Estimated by a model fitted to DFT

Formula  System  Functional  Remark  (+1/0) level relative to the valence band maximum [eV]
4H-SiC  germanium-tin pair (Ge<sub>C</sub>–Sn<sub>C</sub>)  ML-HSE06  shallow levels aren't counted  1.01